# Values estimated by a neural network for materials that may not exist (not first-principles results)

Task: estimate the ML-DFT-r2SCAN result for Sm3FeBiS7 (No. 173) (T/K = 300).
Answer: heat-capacity-weighted anharmonic phonon linewidth as a percentage of frequency 5.8